Task: estimate the ML-r²SCAN with HSE06 band edges result for S on O's site in Ca2SiO4 (space group I4/mmm) (in the growth that favours it most) (remark: further charges may be stable).
Answer: formation energy with Fermi level in mid gap 2.93 eV

Q: What does ML-r²SCAN give for Sr₂ZnSbO₆ (space group P2₁/c)?
A: The bulk modulus is 130 GPa.

Task: estimate the ML-HSE06 + spin-orbit coupling result for the interface of In₀.₆₈₇₅Al₀.₃₁₂₅P with Ge₀.₉₀₆₂₅Sn₀.₀₉₃₇₅ grown on Si₀.₃₁₂₅Ge₀.₆₈₇₅(001) (remark: this method failed a lab check).
Answer: electron barrier from the first layer into the second -0.29 eV

Q: What does an ML model of a learned potential give for amorphous Ge₀.₃₅Te₀.₄₉S₀.₁₆?
A: The density is 4.80 g/cm³.

Q: What does ML-r²SCAN+rVV10 give for Ba₃CaBi₆S₁₃ (space group P2₁/m)?
A: The energy of formation is -1.21 eV/atom.

Task: estimate the ML-r²SCAN+rVV10 result for K₂SrCl₄ (space group Pbam).
Answer: estimated band gap 5.64 eV

Task: estimate the ML-r²SCAN+rVV10 with HSE06 band edges result for rhombohedral CaCN₂ (11-20) covered by cubic BaS (100).
Answer: valence offset (film less substrate) 0.26 eV

Task: estimate the ML-r²SCAN+rVV10 result for a neutral missing tellurium atom in NaSnSbTe₃ (space group C2/m) (Te-rich).
Answer: defect formation energy 1.63 eV

Q: What does ML-r²SCAN give for GdCu2Zn20 (space group Fd-3m)?
A: The energy of formation is -0.15 eV/atom.

Q: What does ML-r²SCAN+rVV10 give for Zr₂NbTe₇ (space group I4/mmm)?
A: The shear modulus is 36.5 GPa.

Task: estimate the ML-r²SCAN+rVV10 with HSE06 band edges result for hexagonal CaAgP (10-10) covered by cubic Ni₃Ge (110) (remark: this method failed a lab check).
Answer: electron barrier 0.09 eV

Q: What does ML-r²SCAN give for Sr2Ga2SnAu13 (space group C2/m)?
A: The energy of formation is -0.34 eV/atom.

Q: What does ML-r²SCAN give for amorphous Si86Y14 oxide (remark: a learned potential made the glass)?
A: The formation energy is -3.02 eV/atom.

Task: estimate the ML-r²SCAN result for Cu₂NiCoSb₂ (space group R3m).
Answer: bulk modulus 118 GPa

Task: estimate the ML-r²SCAN+rVV10 result for Rb₂Pd₃S₄ (space group P6₃/mcm).
Answer: static permittivity 9.5

Q: What does ML-r²SCAN give for the (010) surface plane of Ba₅Hf₂Re₂O₁₃ (space group Cmcm)?
A: The ionization energy is 1.35 eV.

Q: What does ML-r²SCAN give for Dy₂ZnGe₂ (space group P4/mbm)?
A: The phonon-limited resistivity at 300 K is 44.2 μΩ cm.

Task: estimate the ML-r²SCAN with HSE06 band edges result for a missing magnesium atom in Mg₃SnTe₄ (space group P2/c) (remark: further charges may be stable).
Answer: transition level above valence band (0/-1) 0.01 eV

Q: What does ML-r²SCAN+rVV10 give for amorphous Ga₀.₂₁Te₀.₀₉Se₀.₅₁S₀.₁₉ (remark: a learned potential made the glass)?
A: The formation energy is -0.29 eV/atom.

Task: estimate the ML-r²SCAN+rVV10 result for KTiGaCu₄TeS₅ (space group I2₁2₁2₁).
Answer: mean electron mass 1.52 m_e

Task: estimate the ML-r²SCAN+rVV10 result for orthorhombic Bi₂O₂S (110)/cubic GaAs (111)B (remark: this method failed a lab check).
Answer: work of separation 0.76 J/m²

Task: estimate the ML-HSE06 result for VGaGe (space group Fdd2).
Answer: estimated band gap 0.00 eV

Q: What does ML-HSE06 + spin-orbit coupling give for AlAs/Si0.8125Ge0.1875 on Si0.75Ge0.25(110) (remark: this method failed a lab check)?
A: The electron barrier from the first layer into the second is -0.01 eV.

Task: estimate the ML-r²SCAN result for YSc₃Ti₅Ge₈Se₂₄ (space group Cm).
Answer: estimated band gap 0.41 eV

Task: estimate the ML-r²SCAN result for ScCuSi₂ (space group P4/nmm).
Answer: phonon-limited resistivity at 300 K 21.4 μΩ cm

Q: What does ML-r²SCAN+rVV10 give for the (103) surface plane of Mg₂TiO₂N (space group I4/mmm)?
A: The work function is 2.37 eV.

Task: estimate the ML-r²SCAN+U result for BiSnInO₆ (space group P-31c) (remark: without LO-TO splitting).
Answer: top optical phonon 662 cm-1

Q: What does ML-r²SCAN+rVV10 give for amorphous As₀.₆Se₀.₄ (remark: a learned potential made the glass)?
A: The formation energy is 0.03 eV/atom.

Task: estimate the ML model of a dielectric-dependent hybrid + spin-orbit coupling result for SrZrO3/NaTaO3 on LaIn0.5Lu0.5O3(001) (remark: this method failed a lab check).
Answer: hole barrier from the first layer into the second -0.54 eV

Task: estimate the ML model of a learned potential result for amorphous Ga₀.₁₂Ge₀.₁₂As₀.₁₁Te₀.₄₁Se₀.₂₄.
Answer: density 4.98 g/cm³

Q: What does ML-r²SCAN+rVV10 give for yttrium metaborate (space group Pca2₁) (temperature: 300)?
A: The mean lattice thermal conductivity with one isotope of each element at 300 K by the Boltzmann equation in r2SCAN is 8.9 W/(m K).

Q: What does ML-r²SCAN give for amorphous As18Se54Te28 (remark: a learned potential made the glass)?
A: The static dielectric constant is 17.8.